Estimates, from a fitted model

For each compound: ML-estimated energy gap [eV]; ML-estimated atomic volume [Å³]; ML-estimated enthalpy of formation from the elements [eV/at.]
Co2S3 = 0.52, 14.78, -0.53
Na2Nb4Se3TeO19 = 3.49, 14.14, -2.00
cesium europium hydride (CsEuH3) = 2.18, 21.6, -0.52
Sn0.8Ge0.2S = 1.28, 23.9, -0.49
K0.95Rb0.05ScSe2O6 = 5.21, 15.94, -1.97
RbLa2CuSe4 = 1.80, 28.7, -1.78
sodium mercury sulfide (Na2Hg3S4) = 2.28, 23.6, -0.59
Cs3Sb1.74Bi0.26Cl9 = 2.86, 33.2, -1.59